- AgScC2O6 (C2/c): ML-r²SCAN (remark: without LO-TO splitting) ω_max(Γ) 1540 cm⁻¹
- Bi3In7SbP2 (P4mm): ML-r2SCAN+rVV10 (remark: without LO-TO splitting) ω_max(Γ) 273 cm⁻¹
- CaTe (Fm-3m): ML-r2SCANh (remark: without LO-TO splitting) ω_max(Γ) 160 cm⁻¹
- Fe2BaOS2 (Pmmn): ML-r2SCAN+U (remark: without LO-TO splitting) ω_max(Γ) 613 cm⁻¹
- ordered MgSi0.5Ge0.5F6 (P-4m2): ML-r²SCAN (remark: without LO-TO splitting) ω_max(Γ) 785 cm⁻¹
- CrCuP2S6 (R3): ML-r2SCAN+rVV10 (remark: without LO-TO splitting) ω_max(Γ) 586 cm⁻¹
- HfAl2NiN4 (Pmn21): ML-r²SCAN (remark: without LO-TO splitting) ω_max(Γ) 813 cm⁻¹
- CoGa4CrC9 (P1): ML-r2SCAN+U (remark: without LO-TO splitting) ω_max(Γ) 1567 cm⁻¹
- In4SiS4 (Pa-3): ML-r²SCAN (remark: without LO-TO splitting) ω_max(Γ) 405 cm⁻¹
- Tl2CuMo2O14Te2 (P-1): ML-r²SCAN (remark: without LO-TO splitting) ω_max(Γ) 934 cm⁻¹
- AsBrF2 (Pca21): ML-r2SCAN0 (remark: without LO-TO splitting) ω_max(Γ) 640 cm⁻¹
- ZnPtIrO6 (P-31c): ML-r²SCAN (remark: without LO-TO splitting) ω_max(Γ) 683 cm⁻¹
- SnHfCa2O6 (R3): ML-r²SCAN (remark: without LO-TO splitting) ω_max(Γ) 733 cm⁻¹
- Ag3AsO4 (Cc): ML-r²SCAN (remark: without LO-TO splitting) ω_max(Γ) 803 cm⁻¹
- Ag2O (Pn-3m): ML-r²SCAN (remark: without LO-TO splitting) ω_max(Γ) 538 cm⁻¹
- Cr2CaO7 (P21): ML-r²SCAN (remark: without LO-TO splitting) ω_max(Γ) 1055 cm⁻¹